Surrogate-model predictions

- diamond cubic Si in #227, oxygen–copper complex (O$_{Si}$–Cu$_{i}$): ML-predicted HSE (remark: shallow levels aren't counted) (-/0) CTL above the VBM 0.92 eV
- wurtzite AlN in P63mc, Fe on Al's site next to interstitial O: surrogate HSE (remark: shallow levels aren't counted) (3-/2-) CTL above the VBM 4.63 eV
- 3C-CSi, silver–palladium complex (Ag$_{C}$–Pd$_{Si}$): surrogate HSE E$_b$ for neutral pair from neutral constituents (energy released on pairing) 2.26 eV
- HfO2 in P21/c, S migration by the interstitial mechanism, monoclinic, charge 0: estimated r²SCAN migration barrier 1.75 eV
- zinc-blende InP in #216, copper–fluorine complex (Cu$_{In}$–F$_{i}$): estimated HSE E$_b$ for Cu$_{In}^{-}$ + F$_{i}^{+}$ -> (Cu$_{In}$–F$_{i}$)$^{0}$ (energy released on pairing) 0.8 eV
- β-Ga$_2$O$_3$, arsenic–zinc complex (As$_{Ga}$–Zn$_{Ga}$): ML-HSE E$_b$ for neutral pair from neutral constituents (energy released on pairing) 2.4 eV
- quartz (O$_2$Si) in #154, phosphorus–hydrogen complex (P$_{Si}$–H$_{i}$): estimated HSE (remark: shallow levels aren't counted) (2-/0) CTL above the VBM 7.21 eV
- theta-Al$_2$O$_3$, magnesium–lithium complex (Mg$_{Al}$–Li$_{i}$): ML-predicted HSE E$_b$ for Mg$_{Al}^{0}$ + Li$_{i}^{+}$ -> (Mg$_{Al}$–Li$_{i}$)$^{+}$ (energy released on pairing) 0.3 eV
- SnO in P4/nmm, vanadium migration by the interstitial mechanism, tetragonal, charge +2: estimated r²SCAN migration barrier 0.92 eV
- h-BN in P63/mmc, N on B's site next to interstitial vanadium (V, which isn't a vacancy): ML-predicted HSE E$_b$ for N$_{B}^{0}$ + vanadium$_{i}^{+}$ -> (N$_{B}$–vanadium$_{i}$)$^{+}$ (energy released on pairing) 3.51 eV
- cubic diamond (C), strontium–carbon complex (Sr$_{C}$–C$_{i}$): estimated HSE E$_b$ for E$_F$ at the CBM (energy released on pairing) 1.53 eV
- m-O$_2$Zr, lithium–carbon complex (Li$_{Zr}$–C$_{i}$): estimated HSE E$_b$ for Li$_{Zr}^{3-}$ + C$_{i}^{4+}$ -> (Li$_{Zr}$–C$_{i}$)$^{+}$ (energy released on pairing) 4.57 eV
- HfO$_4$Zr in #7, cadmium–copper complex (Cd$_{Zr}$–Cu$_{i}$), ordered alloy: surrogate HSE (remark: shallow levels aren't counted) (+/3+) CTL above the VBM 0.54 eV
- hexagonal La$_2$O$_3$, sulfur–yttrium complex (S$_{O}$–Y$_{La}$): surrogate HSE (remark: shallow levels aren't counted) (0/2+) CTL above the VBM 2.08 eV
- Si2N2O in Cmc21, B on Si's site next to Mg on Si's site: ML-estimated HSE (remark: shallow levels aren't counted) (-/0) CTL above the VBM 1.45 eV
- rhombohedral perovskite AlLaO$_3$, lithium–sodium complex (Li$_{La}$–Na$_{Al}$): ML-HSE E$_b$ for E$_F$ at the CBM (energy released on pairing) -0.18 eV
- Si3N4 in P63/m, Zn migration by the interstitial mechanism, β-phase, charge +2: ML-HSE migration barrier 0.06 eV
- 2H-S$_2$W, selenium–nitrogen complex (Se$_{S}$–N$_{i}$): estimated HSE E$_b$ for Se$_{S}^{0}$ + N$_{i}^{-}$ -> (Se$_{S}$–N$_{i}$)$^{-}$ (energy released on pairing) -0.03 eV
- 2H-Se$_2$W in #194, aluminum–scandium complex (Al$_{W}$–Sc$_{W}$): ML-HSE E$_b$ for Al$_{W}^{-}$ + Sc$_{W}^{-}$ -> (Al$_{W}$–Sc$_{W}$)$^{2-}$ (energy released on pairing) 0.27 eV
- bixbyite In2O3 in Ia-3, Mg on In's site next to interstitial N: estimated HSE E$_b$ for Mg$_{In}^{-}$ + N$_{i}^{2+}$ -> (Mg$_{In}$–N$_{i}$)$^{+}$ (energy released on pairing) 1.6 eV
- CuAu-I ordered As$_2$GaIn, carbon–iron complex (C$_{As}$–Fe$_{i}$), ordered alloy: ML-HSE E$_b$ for neutral pair from neutral constituents (energy released on pairing) 1.15 eV
- rutile (O$_2$Ti), arsenic–vacancy complex (As$_{O}$–V$_{O}$): ML-estimated HSE E$_b$ for As$_{O}^{-}$ + V$_{O}^{0}$ -> (As$_{O}$–V$_{O}$)$^{-}$ (energy released on pairing) 0.4 eV
- α-GaN, tantalum–zinc complex (Ta$_{Ga}$–Zn$_{Ga}$): ML-HSE E$_b$ for E$_F$ at the VBM (energy released on pairing) 0.74 eV
- rutile SnO2 in P42/mnm, Mg on Sn's site next to Ti on Sn's site: ML-HSE (remark: shallow levels aren't counted) (-/0) CTL below the CBM 1.78 eV